Properties predicted by machine learning for real and hypothetical materials (not first-principles results)

monoclinic TlSiHIF3 (space group Cm) / ML-r²SCAN with independent particles and HSE06's gap / V-number: 19.5
tetragonal Be(NO3)2·4H2O (space group I-42d) / ML-r²SCAN+rVV10 shifted to the HSE06 gap / V-number: 55.1
monoclinic CrAgTl2Cl6 (space group P2_1/m) / ML-r²SCAN+U+rVV10 shifted to the HSE06 gap / V-number: 15.1
orthorhombic OF2 (space group Imm2) / ML-r²SCAN+rVV10 shifted to the HSE06 gap / V-number: 44.2
trigonal AgKSF6 (space group P312) / ML-r²SCAN shifted to the HSE06 gap / V-number: 45.9
Cs2KYH6 (space group Fm-3m) / ML-r²SCAN shifted to the HSE06 gap / V-number: 19.1
Ga5Y3O12 garnet / ML-r²SCAN shifted to the HSE06 gap / V-number: 48.4
rhombohedral TiCaF6 (space group R-3) / ML-r²SCAN shifted to the HSE06 gap / V-number: 53.0
rhombohedral MgCH2 (space group R3m) / ML-r²SCAN shifted to the HSE06 gap / V-number: 23.7
triclinic C14H11ClF3Nb (space group P-1) / ML-r²SCAN+rVV10 shifted to the HSE06 gap / V-number: 13.4
ScPaSi2O8 (space group I-4m2) / ML-r²SCAN shifted to the HSE06 gap / V-number: 35.6
monoclinic Pt2LiK3O6 (space group C2/m) / ML-r²SCAN shifted to the HSE06 gap / V-number: 18.4